# Properties predicted by machine learning for known or invented materials (not simulated directly)

C4 Hf4 Sc1 (100) (I4/m) by ML-r2SCAN -> surface formation energy 2.17 J m-2